Surrogate-model predictions for known or invented materials

At the ML-r2SCAN meta-GGA level, HfIn4Ga2 in P4/nbm shows a reflectance at 633 nm of 69.0 %.